Predictions of a model fitted to DFT for real and hypothetical materials:

According to ML-r2SCAN meta-GGA, tetragonal ordered SiSr0.5Ca4.5 (space group No. 123) has a lowest free-carrier plasma energy of 1.75 eV.
According to ML-r2SCAN+rVV10 shifted to the HSE06 gap, K2LiIrBr6 (space group R-3) has an Abbe number of 17.7.